Properties predicted by machine learning for real and hypothetical materials (not calculations):

ML-r²SCAN with HSE06 band edges predicts that nitrogen on the zinc site (N_Zn) in Ba₂ZnN₂ (I4/mmm, No. 139) (in the growth regime where the defect forms most readily) (remark: further charges may be stable) has a formation energy ΔEf with the Fermi level at the center of the bandgap of 1.07 eV. ML-r²SCAN with HSE06 band edges predicts that substitutional selenium on the sulfur site (Se_S) in alpha-Dy₂S₃ (in the growth regime where the defect forms most readily) (remark: further charges may be stable) has a formation energy ΔEf with the Fermi level at the center of the bandgap of 0.10 eV. ML-r²SCAN+rVV10 with HSE06 band edges gives substitutional fluorine on the sulfur site (F_S) in Cs₂S₃ (Cmc2₁, No. 36) (in the growth regime where the defect forms most readily) (remark: further charges may be stable) a formation energy ΔEf with the Fermi level at the center of the bandgap of 0.83 eV. ML-r²SCAN+rVV10 with HSE06 band edges gives substitutional lanthanum on the calcium site (La_Ca) in MgCaTe₂ (P3m1, No. 156) (in the growth regime where the defect forms most readily) (remark: further charges may be stable) a formation energy ΔEf with the Fermi level at the center of the bandgap of -0.19 eV. ML-r²SCAN with HSE06 band edges gives Li on Cd's site in Cd2GeSiP4 (I-4) (in the growth that favours it most) (remark: further charges may be stable) a formation energy ΔEf with the Fermi level at the center of the bandgap of 0.16 eV. ML-r²SCAN with HSE06 band edges predicts that substitutional praseodymium on the calcium site (Pr_Ca) in Li₂CaSnO₄ (I4̄2m, No. 121) (in the growth regime where the defect forms most readily) (remark: further charges may be stable) has a formation energy ΔEf with the Fermi level at the center of the bandgap of -0.58 eV. ML-r²SCAN+rVV10 with HSE06 band edges gives Br on Te's site in Nb2SiTe4 (P21/c) (in the growth that favours it most) (remark: further charges may be stable) a formation energy ΔEf with the Fermi level at the center of the bandgap of 1.18 eV. ML-r²SCAN with HSE06 band edges gives a magnesium interstitial defect (Mgᵢ) in CdGeP₂ (I4̄2d, No. 122) (in the growth regime where the defect forms most readily) (remark: further charges may be stable) a formation energy ΔEf with the Fermi level at the center of the bandgap of 2.37 eV. ML-r²SCAN with HSE06 band edges predicts that substitutional calcium on the sodium site (Ca_Na) in NaLi₃SiO₄ (I4₁/a, No. 88) (in the growth regime where the defect forms most readily) (remark: further charges may be stable) has a formation energy ΔEf with the Fermi level at the center of the bandgap of -0.42 eV. ML-r²SCAN with HSE06 band edges gives a tellurium interstitial (Teᵢ) in Hf₇TiTe₁₆ (P1, No. 1) (in the growth regime where the defect forms most readily) (remark: further charges may be stable) a formation energy ΔEf with the Fermi level at the center of the bandgap of 1.65 eV. ML-r²SCAN+rVV10 with HSE06 band edges predicts that selenium on the sulfur site (Se_S) in Ge₄SeS₃ (P1̄, No. 2) (in the growth regime where the defect forms most readily) (remark: further charges may be stable) has a formation energy ΔEf with the Fermi level at the center of the bandgap of 0.01 eV. ML-r²SCAN with HSE06 band edges gives Ca vacancy in Ca4O(SeO3)Se2 (Pm) (in the growth that favours it most) (remark: further charges may be stable) a formation energy ΔEf with the Fermi level at the center of the bandgap of 0.54 eV. ML-r²SCAN with HSE06 band edges predicts that substitutional titanium on the aluminum site (Ti_Al) in Cu₂InAlS₄ (I4̄2m, No. 121) (in the growth regime where the defect forms most readily) (remark: further charges may be stable) has a formation energy ΔEf with the Fermi level at the center of the bandgap of 0.62 eV. ML-r²SCAN+rVV10 with HSE06 band edges predicts that Ag vacancy in Cu3AgP8 (P1) (in the growth that favours it most) (remark: further charges may be stable) has a formation energy ΔEf with the Fermi level at the center of the bandgap of 0.35 eV. ML-r²SCAN with HSE06 band edges gives a vacancy on the nitrogen sublattice (V_N) in C₉H₅Cl₂NO (P2/c, No. 13) (in the growth regime where the defect forms most readily) (remark: further charges may be stable) a formation energy ΔEf with the Fermi level at the center of the bandgap of 1.72 eV. ML-r²SCAN+rVV10 with HSE06 band edges predicts that substitutional cadmium on the indium site (Cd_In) in In₂SbP (I4̄2d, No. 122) (in the growth regime where the defect forms most readily) (remark: further charges may be stable) has a formation energy ΔEf with the Fermi level at the center of the bandgap of 0.45 eV.